| crystal | space group | case | functional | remark | result |
|---|---|---|---|---|---|
| amorphous Ge23Ga30Te47 | - | - | ML-r2SCAN+rVV10 | a learned potential made the glass | mean bond distance 2.642 Å |
| YPt3Al2 | P6_3/mmc, no. 194 | - | ML-r2SCAN | - | imaginary part of the interband dielectric function at 3 eV 10.2 |
| C14H11N2O11La | P-1, no. 2 | - | ML-r2SCAN+rVV10 | - | volume per atom 9.93 Å3/atom |
| AlZn2TaO6 | R3 | - | ML-r2SCAN | - | cohesive energy with SOC 5.69 eV/atom |
| ZnAl2TeSe3 | P1, no. 1 | - | ML-r2SCAN+rVV10 and r2SCAN | - | effective LO phonon energy ħω_LO 34.9 meV |
| NaPdPS4 | I4/mcm, no. 140 | - | ML-r2SCAN | - | binding energy of the hole polaron 57 meV |
| GaHf2GeTe2 | P6_3/mmc, no. 194 | - | ML-r2SCAN+rVV10 | - | volume per atom 23.5 Å3/atom |
| TiGaAgGePt4 | P4/mmm | - | ML-r2SCAN | - | absorption cross section per particle volume (C_abs/V) for a small sphere immersed in water, 700 to 1350 nm 4.43 μm²/μm³ |
| NaSrBr3 | Pnma, no. 62 | T = 300 K | ML-r2SCAN+rVV10 | - | constant-volume volumetric heat capacity ρc_v 1.30 MJ/(m³ K) |
| FrCuZrS3 | Cmcm, no. 63 | - | ML-r2SCAN | - | predicted fundamental gap including spin–orbit effects 0.78 eV |
| MgGaAlSe4 | P4/nbm | - | ML-r2SCAN+rVV10 and r2SCAN | - | electron polaron binding energy 22 meV |
| ZnNi3O7 | R-3, no. 148 | - | ML-r2SCAN+U | - | predicted rate of change of the minimum vertical gap with the natural logarithm of volume -0.48 eV |
| Ti2AlC(0001)/SrTiO3(100) interface, lattice match 4 | - | - | ML-r2SCAN+rVV10 | - | minimum interfacial distance 2.05 Å |
| KIO4 | I41/a | - | ML-r2SCAN shifted to the HSE06 gap | - | index of refraction along c at a wavelength of 589 nm 1.74 |
| CrRuRhSi | F-43m, no. 216 | - | ML-r2SCAN | - | ħω of the lowest plasmon 20.7 eV |
| ScRu2Ge2 | Pmm2, no. 25 | - | ML-r2SCAN | - | negative ratio of transverse to axial strain 0.318 |
| Nb2Co3Cr | P6_3/mmc, no. 194 | - | ML-r2SCAN | - | resistivity scaling figure of merit ρλ for the best axis 15.1 ×10⁻¹⁶ Ω m² |
| MgMnSe2 | R3m | - | ML-r2SCAN+rVV10 shifted to the HSE06 gap | - | Δn(589 nm) 0.041 |
| Cs2RhAuSe2O10 | Cmcm, no. 63 | - | ML-r2SCAN | - | predicted band gap volume deformation potential -0.62 eV |
| ordered Mg0.75Zn0.25O | P1, no. 1 | - | ML-r2SCAN | - | net magnetic moment μ 0.000 μB/atom |
| SrCaMgWN4 | C2/m | - | ML-r2SCAN | - | electron effective mass along c 1.04 m_e |
| K2GeSe3 | P2_1/c, no. 14 | - | ML-r2SCAN | - | vibrational free energy at 200 K -11.9 meV atom⁻¹ |
| NbBO4 | R-3, no. 148 | (0001) surface | ML-r2SCAN | - | predicted surface band gap 3.88 eV |
| Mg3Mn3O4(AlO3)2 | P1, no. 1 | - | ML-r2SCAN+U | - | VB1–VB2 splitting in the spin channel of the VBM 0.252 eV |